According to ML-r²SCAN+U, Lu15GaO32 (C2) has a formation energy of -3.14 eV per atom.

At the ML-r²SCAN level, Sc2CoAuC (P4/mmm) shows a formation energy of -0.62 eV per atom.

According to ML-r²SCAN, Hf35B11Ir25Pd (P6_3/mcm) has a formation energy of -0.96 eV per atom.

According to ML-r²SCAN, SnCdAg2O4 (C2/m) has a formation energy of -1.06 eV per atom.

At the ML-r²SCAN level, PtCoFe4B2 (I4/mcm) shows a formation energy of -0.16 eV per atom.

At the ML-r²SCAN level, NiEu2N (Cmcm) shows a formation energy of -0.66 eV per atom.

At the ML-r²SCAN level, AmSiF7 (P21) shows a formation energy of -3.66 eV per atom.

At the ML-r²SCAN level, Mn5Ge2 (P41212) shows a formation energy of -0.15 eV per atom.

According to ML-r²SCAN, Os9Tc2Zr2C2 (Fm-3m) has a formation energy of -0.14 eV per atom.

According to ML-r²SCAN, Ti3Mo (Cmcm) has a formation energy of 0.01 eV per atom.

At the ML-r²SCAN level, Rh3Th7 (P6_3mc) shows a formation energy of -0.54 eV per atom.

At the ML-r²SCAN+rVV10 level, HfAgKTe2S (Pnma) shows a formation energy of -1.07 eV per atom.

According to ML-r²SCANh, ZnCu2GeTeS3 (P-1) has a formation energy of -0.48 eV per atom.

At the ML-r²SCAN level, Ti4CaSi (Cmmm) shows a formation energy of -0.20 eV per atom.

At the ML-r²SCAN level, ZnAl2Hf3La10 (I4/mcm) shows a formation energy of -0.08 eV per atom.

According to ML-r²SCAN+rVV10, NiCu4P2 (R-3m) has a formation energy of -0.13 eV per atom.